Estimates, from a fitted model

# ML-estimated dielectric constant; ML-estimated forbidden gap [eV]; ML-estimated volume per atom [Å³]; ML-estimated bulk modulus [GPa]
Ba0.99La0.01SnO3: 20, 3.30, 13.9, 170
Be0.2Co0.8S: 12, 1.14, 15.3, 103
Bi3TaO7: 90, 2.74, 14.7, 82
Nb3Ti2ErCe2O16: 30, 2.48, 12.5, 142
BiOCl0.12Br0.88 (P4/nmm, No. 129): 46, 2.75, 21, 44.5
Eu2CsBr6: 6.8, 2.78, 36, 17.1
KTmC2O6: 7.6, 6.07, 12.9, 57
Bi4Ag2TiI18: 15, 1.20, 40, 13.6